1. KLaCuH5 (Ama2): ML-r2SCAN heat of formation -0.42 eV atom⁻¹
2. NaLi2Th6N9 (P6322): ML-r2SCAN heat of formation -1.52 eV atom⁻¹
3. Ba3Si4C2 (I4/mcm): ML-r2SCAN+rVV10 heat of formation -0.27 eV atom⁻¹
4. Bi3SbTe2 (P3m1): ML-r2SCAN+rVV10 heat of formation -0.13 eV atom⁻¹
5. Pd5AgAs2 (Immm): ML-r2SCAN+rVV10 heat of formation -0.25 eV atom⁻¹
6. Hf3CSn2N2 (P3m1): ML-r2SCAN heat of formation -1.05 eV atom⁻¹
7. La2Ti8Co9Ni2 (P-4m2): ML-r2SCAN heat of formation -0.26 eV atom⁻¹
8. Ga2SiO5 (P321): ML-r2SCANh heat of formation -2.41 eV atom⁻¹
9. Si3AgPH2Se5 (C2/m): ML-r2SCAN+D4 heat of formation -0.27 eV atom⁻¹
10. SrP6N12H4 (Fmm2): ML-r2SCAN heat of formation -0.67 eV atom⁻¹
11. BaBi16Ag7O48 (I4/mmm): ML-r2SCAN+U heat of formation -0.85 eV atom⁻¹
12. ScV2O4 (I41/amd): ML-r2SCAN+U heat of formation -2.91 eV atom⁻¹